GeMgTe₂ (P-3m1, no. 164) was studied in ML-r2SCAN, where its CBM effective mass equals 0.228 mₑ.

CdIn₄O₈Zn (R3m, no. 160) was studied in ML-r2SCAN, where its CBM effective mass equals 0.185 mₑ.

Within ML-r²SCAN+rVV10, Bi₂Na₃Te₆Y (I4₁/a, no. 88) is found to have a CBM effective mass of 0.38 mₑ.

Cu2Sc3Cr(PO4)6 (P1) was studied in ML-r²SCAN+U, where its CBM effective mass equals 18.5 mₑ.